Estimates for ideal, clean interfaces

At the surrogate r2SCAN+rVV10 level, silicon carbide (110) (F$\bar{4}$3m) on orthorhombic yttrium fluoride (010) shows an ideal work of separation of 1.64 J/m^2.
At the surrogate r2SCAN+rVV10 level, orthorhombic iron carbide (010) on tetragonal pentatungsten trisilicide (110) shows an ideal work of separation of 4.87 J/m^2.
At the surrogate r2SCAN+rVV10 level, hexagonal beryllium (0001) on orthorhombic Ba$_3$P$_4$ (010) (remark: this method failed a lab check: work of separation) shows an ideal work of separation of 1.16 J/m^2.
According to surrogate r2SCAN+rVV10, cubic cadmium telluride (110) on orthorhombic scandium(III) sulfide (001) has an ideal work of separation of 0.36 J/m^2.
According to surrogate r2SCAN+rVV10, orthorhombic Cu$_2$SnTe$_3$ (121) on tetragonal tantalum dioxide (100) has an ideal work of separation of 0.82 J/m^2.
At the surrogate r2SCAN+rVV10 level, Im-3m Fe(110) on P2/c MgWO4(010) (remark: this method failed a lab check: work of separation) shows an ideal work of separation of 1.03 J/m^2.
At the surrogate r2SCAN+rVV10 level, A15 Nb$_3$Au (111) on cubic rubidium hexachlorotellurate (111) (remark: this method failed a lab check: work of separation) shows an ideal work of separation of 1.71 J/m^2.
At the surrogate r2SCAN+rVV10 level, I4/mcm Zr2Ni(110) on I4/mmm TaNi2(112) shows an ideal work of separation of 4.74 J/m^2.